# ML estimates for real and hypothetical materials

amorphous Ga₁₈Se₅₃Si₂₉ was studied in ML-r²SCAN+rVV10 (remark: a learned potential made the glass), where its Young's modulus E equals 32.8 GPa.

amorphous Zr₀.₆Hf₀.₄OxNy (N/(N+O) = 0.7) was studied in ML-r²SCAN+rVV10 (remark: a learned potential made the glass), where its Young's modulus E equals 157 GPa.